1. 1L-h-BN supported on Nb(110): ML-r2SCAN+rVV10 work of separation without relaxation 1.01 J/m2
2. 1L-WSSe (Se side down) supported on PtTe2: ML-r2SCAN+rVV10 work of separation without relaxation 0.28 J/m2
3. 1L-Sb2Te3 supported on TiC(100): ML-r2SCAN+rVV10 work of separation without relaxation 0.48 J/m2
4. 1L-MoS2 supported on Nb(110): ML-r2SCAN+rVV10 work of separation without relaxation 2.29 J/m2
5. 1L-SnSe supported on CoSi2(111): ML-r2SCAN+rVV10 work of separation without relaxation 0.94 J/m2
6. monolayer WSi2N4 on NbC(100): ML-r2SCAN+rVV10 work of separation without relaxation 0.43 J/m2
7. 1L-α-In2Se3 (tetrahedral In down) supported on Al(110): ML-r2SCAN+rVV10 work of separation without relaxation 0.71 J/m2
8. 1L-MoTe2 supported on Ga(010): ML-r2SCAN+rVV10 work of separation without relaxation 0.64 J/m2
9. 1L-ZrNCl supported on Pt3Sn(111): ML-r2SCAN+rVV10 work of separation without relaxation 0.32 J/m2
10. 1L-BiOCl supported on CoSi2(110): ML-r2SCAN+rVV10 work of separation without relaxation 0.27 J/m2
11. monolayer ZrS3 on Re(0001): ML-r2SCAN+rVV10 work of separation without relaxation 3.40 J/m2
12. monolayer HfS2 on Ni(111): ML-r2SCAN+rVV10 work of separation without relaxation 1.34 J/m2
13. monolayer SnO on Ca2N: ML-r2SCAN+rVV10 work of separation without relaxation 1.30 J/m2
14. 1L-HfSe2 supported on Mg(10-10): ML-r2SCAN+rVV10 work of separation without relaxation 0.64 J/m2
15. 1L-ZrS3 supported on Cd(0001): ML-r2SCAN+rVV10 work of separation without relaxation 0.46 J/m2
16. 1L-PtTe2 supported on Pd(110): ML-r2SCAN+rVV10 work of separation without relaxation 2.11 J/m2